Formula & Space group & Functional & Estimated V(∂E_g^dir/∂V) [eV] \\
\hline
NbCsP2S7 & C2, monoclinic & ML-DFT-r2SCAN & 0.32 \\
SnLiSe2 & P-1, triclinic & ML-DFT-r2SCAN & 0.99 \\